TiNb5C5 (#12), (11-1) surface / ML-DFT-r2SCAN / work function 3.55 eV
Rh5Si4 (#11), (110) surface / ML-DFT-r2SCAN / work function 4.73 eV
Lu3Cu2 (Cmmm), (001) surface / ML-DFT-r2SCAN / work function 3.29 eV
Na5Rh2Tl5 (#166), (01-12) surface / ML-DFT-r2SCAN / work function 2.71 eV
Zr2CoN (#63), (130) surface / ML-DFT-r2SCAN / work function 3.56 eV
LaRh2Ge (#62), (100) surface / ML-DFT-r2SCAN / work function 2.79 eV
Co2NiAl4 (#166), (0001) surface / ML-DFT-r2SCAN / work function 4.38 eV
AcSn3 (#166), (0001) surface / ML-DFT-r2SCAN / work function 3.51 eV